A machine-learned model estimated all of the following values to approximate the stated functional; they are not calculations or measurements. Some random noise has been added.

The dopant segregation energy for interstitial Zn at the interface of Zr2Cu (relaxed from COD 1524981) on Si(111) (remark: an idealized interface), according to ML-estimated r2SCAN, is -2.3 eV.
The table lists the ML-estimated r2SCAN best-site segregation energy (interface minus semiconductor interior) for Bi substituting for Si at the junction of Pt and Si(110) (remark: an idealized interface) as about -2.0 eV.
The predicted dopant segregation energy (best interface site relative to the semiconductor interior, negative if the interface is preferred) for the In-on-Si substitution at the HfGe2 (C49)/Si(001) interface (remark: an idealized interface), using ML-estimated r2SCAN, is about -1.5 eV.
With ML-estimated r2SCAN, the minimum segregation energy (interface minus semiconductor interior, at the most favourable site) for an interstitial Pd atom sitting between the amorphous PrYO3 film and the Ge(001) surface (remark: an idealized interface; a learned potential made the glass) is about -0.8 eV.
System: Na at an interstitial site at the interface between Zr and Ge(001) (remark: an idealized interface); functional: ML-estimated r2SCAN; segregation energy (best interface site versus semiconductor bulk, negative values favour pile-up): -1.83 eV.
The table lists the ML-estimated r2SCAN interfacial segregation energy (energy at the preferred interface site, taking the semiconductor interior as zero) for interstitial Pd at the interface between RhSn (relaxed from COD 1538742) and Si(111) (remark: an idealized interface) as -1.8 eV.
At the ML-estimated r2SCAN level, the segregation energy (dopant energy at the best interface site minus that inside the semiconductor) for an interstitial C atom at the interface of amorphous Si0.9Ge0.1O2 on Si(001) (remark: an idealized interface; a learned potential made the glass) is -0.9 eV.
Result for the Ti interstitial at the interface between Nb3Au2 and Ge(001) (remark: an idealized interface), ML-estimated r2SCAN level, bulk-to-interface transfer energy (dopant energy at the best interface site minus that in the semiconductor): -2.2 eV.
The ML-estimated r2SCAN prediction for the segregation energy (minimum dopant energy over interface sites minus its energy within the semiconductor) of a substitutional Ga atom located at the Ge(001)/ScRu boundary (remark: an idealized interface) is -0.30 eV.
Here the dopant segregation energy (positive if the dopant prefers the semiconductor interior to every interface site) for Cr at an interstitial site at the boundary between Si(111) and a film of Y3Ge5 (remark: an idealized interface) is given by ML-estimated r2SCAN as -0.8 eV.
The segregation energy per atom (most stable interface position minus a position inside the semiconductor) obtained with ML-estimated r2SCAN for substitutional C on the Si site at the interface between Na and Si(110) (remark: an idealized interface) is -0.2 eV.
